Surrogate-model predictions for possibly hypothetical materials (not calculations):

Within ML-HSE06, Ga6Zn3Mn2Se14 in R3, no. 146 is found to have a predicted VBM–CBM gap of 2.18 eV.